Estimates, from a fitted model

Columns: ML-estimated lattice constant a [Å]; ML-estimated Debye temperature [K]; ML-estimated formation enthalpy [eV/at.]; ML-estimated linear thermal expansion coefficient [10⁻⁶/K]; ML-estimated modulus of elasticity [GPa]
hexagonal Ca₁₀Co₇Si₃ [P6₃/mcm]: 6.48 259 -0.23 18.7 45
tetragonal EuFe₂As₀.₉₆P₁.₀₄ [I4/mmm]: 3.935 290 -0.82 14.8 120
cubic Ca₀.₃₂Er₀.₁F₂.₆₈ [Fm3̄m]: 9.00 225 -1.76 24.8 21
tetragonal Mn₅Si₀.₆₃P₀.₃₇B₂ [I4/mcm]: 5.787 588 -0.41 12.0 280
tetragonal GaIn₂ [I4/mcm]: 6.57 159 -0.03 26.4 33
Au5Rh3 [P4/ncc]: 3.508 227 0.10 11.8 140
hexagonal O₉Pb₃PrRu₂ [P6₃/mmc]: 6.099 291 -1.64 10.8 110
Ta4FeSi3 [P63/mcm]: 7.46 403 -0.55 8.3 320